Surrogate-model predictions for real and hypothetical materials.

ML-r²SCAN predicts that Sr2Hg7 [P-3m1] has a Poisson's ratio of 0.416.
ML-r2SCAN+rVV10 gives Bi4Ti3O12 [Aea2] a me* (DOS) of 2.31 m0.
ML-r2SCAN+SOC predicts that trigonal Pb3As6O6N8 [P-3, no. 147] has a r2SCAN+SOC band gap of 2.66 eV.
ML-HSE06 gives rhombohedral FeMoO3 [R3c, no. 161] a predicted Eg^dir of 1.84 eV.
ML-r²SCAN predicts that tetragonal MgIr5Ga4 [P4/mmm, no. 123] has an interband ε2 at 0.75 eV of 24.8.
ML-r2SCAN+rVV10 gives BaPdS2(110) [Cmcm] on a PbTiO3(100) [P4mm] substrate an interfacial dipole energy of -0.85 eV.
ML-r²SCAN predicts that orthorhombic K2ZnSn [Cmcm, no. 63] has a lattice vibrational free energy at 50 K of 15.9 meV per atom.
ML-r²SCAN gives orthorhombic Y3ZnN [Cmcm, no. 63] a C_abs/V of a small sphere in water (400–700 nm) of 24.7 μm²/μm³.
ML-r²SCAN gives tetragonal Ti6IrCu [P4/mmm, no. 123] a reflectance at a wavelength of 550 nm of 57.2 %.
ML-r²SCAN predicts that Y3NSi [P4/mbm] has a reflectance at a wavelength of 450 nm of 38.9 %.
ML-r2SCAN+U gives monoclinic Ag2CuGaO4 [P2/m, no. 10] a maximum sphere-projected spin moment of 1.05 μ_B.
ML-r2SCAN shifted to the HSE06 gap gives triclinic Cr2Pu(PO4)2 [P-1, no. 2] a maximum theoretical PV efficiency for a 0.5-micrometer-thick absorber (direct absorption only) of 9.8 %.
ML-r2SCAN+rVV10 shifted to the HSE06 gap gives triclinic Se16H12F2O2 [P-1, no. 2] a refractive index at 589 nm of 2.85.
ML-r²SCAN gives monoclinic Zr3NiAg [P21/m, no. 11] a density of 7.52 g/cc.
ML-r²SCAN gives orthorhombic MgInNiPt [Pmmn, no. 59] a plasmonic figure of merit −ε′/ε″ at 633 nm of 0.42.
ML-r2SCAN+rVV10 predicts that K2RuBr4Cl2 [C2/m] has a ΔE to next CB (same spin) of 0.01 eV.